Surrogate-model predictions

{"formula": "wurtzite AlN", "case": "Fe_Al-Ta_Al complex", "xc": "ML-predicted HSE06", "remark": "shallow levels aren't counted", "+2/+1 ionization level above the VBM [eV]": 2}